At the ML-r2SCAN meta-GGA level, a MnCu3P2(11-20) slab (R-3m) shows a work function Φ of 4.76 eV. At the ML-r2SCAN+rVV10 level, melt-quenched amorphous SiTiON (18.8 at.% Si, 18 at.% Ti, 42.3 at.% O and 20.9 at.% N) (remark: a learned potential made the glass) shows a dens. of 3.28 g/cc. According to ML-RPBE, a GeSnTe3(2-1-12) slab (P-31m) has an energy of carbon adsorption with the revised Perdew–Burke–Ernzerhof (RPBE) functional of 4.17 eV. At the ML-HSE06 with spin–orbit coupling level, In0.375Ga0.625As/In0.3125Al0.25Ga0.4375As0.8125Sb0.1875 on GaAs(001) (remark: this method failed a lab check) shows an E_c(In0.3125Al0.25Ga0.4375As0.8125Sb0.1875) - E_c(In0.375Ga0.625As) of 0.36 eV. According to ML-r2SCAN meta-GGA, NaNpSbO6 (P312) (remark: without LO-TO splitting) has a maximum zone-center phonon frequency (no LO-TO splitting) of 721 1/cm. At the ML-r2SCAN+rVV10, quasi-harmonic to first order level, Y10SiSb8Pd3 (R-3m) shows a r²SCAN orientation-averaged coefficient of linear thermal expansion at 300 K of 10.7 10⁻⁶/K. At the ML-r2SCAN+rVV10 with HSE06 band edges level, the MoB2(10-14) (R-3m)/CdF2(111) (Fm-3m) interface (remark: this method failed a lab check) shows a Schottky barrier to the conduction band of 0.39 eV. At the ML-r2SCAN+U, with HSE06's ε∞ level, Sr2ScMn3O6 (P4/mmm) shows a static dielectric constant ε_0 of 20.8. According to ML-r2SCAN meta-GGA, a Mo8Mn(100) slab (I4/mmm) has a work function Φ of 3.83 eV. According to ML-HSE06 hybrid DFT, Rb on the O site (RbO) in ordered Cs0.5Rb0.5IO3 (Pm) (remark: further charges may be stable) has a (-/0) level relative to the valence band maximum of 2.92 eV. At the ML-r2SCAN+rVV10 level, Pb(111)/V-ended VB2(0001) (aluminium diboride structure) (remark: this method failed a lab check) shows an ideal work of separation (W_sep) of 2.81 J/m². At the ML-r2SCAN with HSE06's shift level, amorphous Ge25P53Te22 (remark: a learned potential made the glass; this method failed a lab check) shows an estimated E_g (Tauc) of 0.58 eV. At the ML-r2SCAN meta-GGA level, ruthenium containing dissolved iodine at 650 kelvin shows a ΔG_seg at grain boundaries of -1.43 eV. According to ML-r2SCAN with HSE06 band edges, C-site Mg (MgC) in Si41C39 (Cm) (remark: further charges may be stable) has a (0/+) level relative to the valence band maximum of 1.21 eV. According to ML-DD-r2SCANH with spin-orbit coupling, LaSc3IrSb12 (Pnma) has an estimated energy gap of 0.36 eV. According to ML-r2SCAN meta-GGA, the amorphous SiO2/HfO2 interface modified by an oxide layer of 75 at.% Lu and 25 at.% Sr on a cation basis (remark: a learned potential made the glass; this method failed a lab check; the HfO2 is largely crystalline) has a ΔVt of -0.497 V.